Neither calculated nor measured, every value below is a machine-learned model's estimate of what the named method would find. Some random noise has been added.

The short answer is that the surrogate HSE06 binding energy (neutral pair relative to its separate neutral parts, positive if bound) for one P atom in place of a host Si atom immediately neighbouring the Li_Si substitutional defect in silicon is about 2.17 eV.
We report the surrogate HSE06 sequential binding energy (energy with which the preformed neutral cluster holds one further neutral interstitial) for an interstitial Fe atom added to a complex of one vacancy and three P on adjoining lattice sites in germanium as 3.9 eV.
With surrogate HSE06, the defect-defect binding energy for a single N interstitial and one Pt atom in place of a host Ge atom side by side in SiGe (remark: all defects neutral) is about 1.1 eV.
Density functional theory with surrogate HSE06 puts the capture energy (drop in energy on adding one neutral interstitial to the neutral cluster) for one Ti atom in an interstitial position trapped by a cluster of four Al substituted next to a vacancy in germanium at about 2.1 eV.
Modelling a defect pair in Ge (Fd-3m) with the Br-on-Ge substitution next to an interstitial Zr atom with surrogate HSE06, one finds that the pair stabilization energy (energy saved by combining two neutral defects into a neutral complex) is about 2.4 eV.
Property: defect-pair binding energy; system: the 1NN complex of Ta substituting for Si with B substituting for Si in silicon (remark: all defects neutral); surrogate HSE06 value: 1.8 eV.
This section concerns the defect in silicon made by adding the Au_i defect to a single Te2V defect, whose trap binding energy (last interstitial only, all species neutral, positive if trapped) in surrogate HSE06 is about 3.8 eV.
Surrogate HSE06 | the BV complex in Ge (Fd-3m) with the O interstitial attached | capture energy (drop in energy on adding one neutral interstitial to the neutral cluster) | about 2.6 eV
When a pair of adjacent defects in silicon comprising the Hf interstitial and substitutional Zn is treated with surrogate HSE06, the complex binding energy (sum of the two neutral formation energies minus that of the neutral pair) is about 2.2 eV.
Density functional theory with surrogate HSE06 puts the pair stabilization energy (energy saved by combining two neutral defects into a neutral complex) for one N atom in place of a host Si atom next to a single Sc atom replacing Ge in SiGe, ordered as zinc blende (the real alloy is random) at 3.0 eV.
As for W at a site normally held by Ge as a nearest neighbour of a single Co interstitial in SiGe (F-43m) (remark: all defects neutral), the defect-pair binding energy with surrogate HSE06 comes out at 1.6 eV.
Our surrogate HSE06 estimate of the neutral-state binding energy for a substitutional Pt atom adjacent to a substitutional Pt atom in silicon is 0.55 eV.
Going by surrogate HSE06, the attachment energy (one extra neutral interstitial joining a neutral cluster, positive if bound) for an extra Li atom between lattice sites trapped by a complex of one vacancy and three N on adjoining lattice sites in Ge (Fd-3m) should be 2.2 eV.
The neutral complex binding energy for a single O interstitial next to the Pd interstitial in silicon, according to surrogate HSE06, is about 0.44 eV.
Turning to a monovacancy with three Si substituted in its first shell in Ge after capturing the B interstitial, the surrogate HSE06 trap binding energy (last interstitial only, all species neutral, positive if trapped) amounts to about 6.4 eV.
If surrogate HSE06 is used for a vacancy whose nearest neighbours include one P and one C in germanium, the resulting full dissociation energy (cost of separating the cluster into a vacancy and individual dopants, all neutral) is about 1.4 eV.
Property: binding energy (energy released when two neutral defects form a neutral pair); system: a pair of adjacent defects in germanium comprising an interstitial Cr atom and Ba occupying one Ge site; surrogate HSE06 value: about 2.3 eV.
